Estimates, from a fitted model

For each compound: ML-estimated band gap [eV]; ML-estimated highest phonon frequency [cm^-1]
Eu3Si2Ag2Se8 | 2.17, 370
RbGdGeSe4 | 2.36, 291
LiCrSe0.12S1.88 | 1.41, 388
Lu2Si2S7 | 3.32, 596
Ni0.9Fe0.1O | 3.72, 508
Rb0.8Cs0.2F | 9.84, 181
Rb3CaAl6Bi5O19 | 3.73, 903
GdAl3Bi4O12 | 3.73, 788